# Predictions of a model fitted to DFT for known or invented materials (not calculations)

ScAs contact to 3C-SiC(110) by ML-DFT (r2SCAN) => interfacial energy 2.58 J/m2
ML ZrNCl contacted by In(001) by ML-r²SCAN+rVV10 => unrelaxed W_sep 0.29 J/m2
LaAl0.75Sc0.25O3/K0.5Na0.5TaO3 on NaTaO3(001) by an ML model of a dielectric-dependent hybrid+SOC (remark: this method failed a lab check) => VBO (LaAl₀.₇₅Sc₀.₂₅O₃ relative to K₀.₅Na₀.₅TaO₃) 0.21 eV
Al₃Sc(111) on ZrO₂(100) (polar orthorhombic hafnia structure) by ML-r²SCAN+rVV10 with HSE06 band edges => Φ_Bn 1.16 eV
MoNi₃ contact to β-Ga₂O₃(001) by ML-DFT (r2SCAN) => interfacial energy 2.09 J/m2
SrLaCu₄ intermetallic (Pmmm) by ML-DFT-PBEsol => predicted band-gap energy 0.00 eV
RuZr on amorphous HfO2 by ML-DFT (r2SCAN) (remark: a learned potential made the glass; this method failed a lab check) => eWF 3.66 eV
Si₀.₉₆Sc₀.₀₄O₁.₁₂N₀.₅₈ glass by ML-DFT (r2SCAN) (remark: a learned potential made the glass) => formation energy -2.20 eV atom⁻¹
NiGe(101)/LiBr(100) interface by ML-r²SCAN+rVV10 with HSE06 band edges (remark: this method failed a lab check) => Φ_Bn 3.16 eV
Sr(001) on LaOBr(001) (matlockite structure) by ML-r²SCAN+rVV10 with HSE06 band edges => Φ_Bn 0.36 eV
GaAs/In0.1875Al0.125Ga0.6875As0.8125P0.1875 on GaAs(001) by ML-HSE06+SOC (remark: this method failed a lab check) => CBO (In₀.₁₈₇₅Al₀.₁₂₅Ga₀.₆₈₇₅As₀.₈₁₂₅P₀.₁₈₇₅ relative to GaAs) 0.03 eV
Al₀.₂₅Ga₀.₇₅As₀.₄₃₇₅Sb₀.₅₆₂₅/Hg₀.₃₇₅Mg₀.₆₂₅S heterostructure on a (001) MgS₀.₇₅Te₀.₂₅ substrate by ML-HSE06+SOC (remark: this method failed a lab check) => CBO (Hg₀.₃₇₅Mg₀.₆₂₅S relative to Al₀.₂₅Ga₀.₇₅As₀.₄₃₇₅Sb₀.₅₆₂₅) -0.62 eV
Mn-doped W at 650 K by ML-DFT (r2SCAN) => ΔG_seg (bulk → GB) -0.65 eV
lithium manganese nitride (Li₁₄MnN₅) (Cmcm) by ML-r²SCANh => predicted band-gap energy 0.91 eV
titanium oxide (TiO₂) (P4₂/mnm), Nb_Ti defect by ML-hybrid DFT (HSE06) (remark: further charges may be stable) => charge-state transition level (0/−) referenced to the VBM 3.38 eV
ZnP₂O₆ (P2₁2₁2₁), neutral V_O defect, O-rich by ML-DFT (r2SCAN) => formation enthalpy 4.05 eV
GaGePo (101̄4) (R3̄m) by ML-DFT (r2SCAN) => specific surface energy 0.45 J/m2
ruthenium phosphide (RuP₃) (P1̄), Ge_P defect, in the growth that favours it most by ML-r²SCAN with HSE06 band edges (remark: further charges may be stable) => formation energy for E_F in the middle of the band gap 0.63 eV
Nb₂O₅–SiO₂ glass (39.9 mol% Nb₂O₅, 60.1 mol% SiO₂) by ML-DFT (r2SCAN) (remark: a learned potential made the glass) => static k value 10.9
Ra3Sc2O6 (Cmcm), (111) surface by ML-DFT (r2SCAN) => ionization potential (IP) 3.76 eV
AlSb/AlAs₀.₀₆₂₅Sb₀.₉₃₇₅ heterostructure on a (001) InAs substrate by ML-HSE06+SOC (remark: this method failed a lab check) => CBO (AlAs₀.₀₆₂₅Sb₀.₉₃₇₅ relative to AlSb) 0.01 eV
In0.3125Al0.6875As/In0.5625Al0.1875Ga0.25As on In0.8125Al0.1875As(001) by ML-HSE06+SOC (remark: this method failed a lab check) => VBO (In₀.₃₁₂₅Al₀.₆₈₇₅As relative to In₀.₅₆₂₅Al₀.₁₈₇₅Ga₀.₂₅As) -0.15 eV
cesium yttrium scandium fluoride (Cs₈YSc₃F₂₀) (P2/c), (1 0 2̄) slab, from the bulk band edges by ML-hybrid DFT (HSE06) => ionization potential (IP) 8.00 eV
Cu3BiTe4 (C2/m), (100) surface by ML-r²SCAN+rVV10 => work function φ 4.79 eV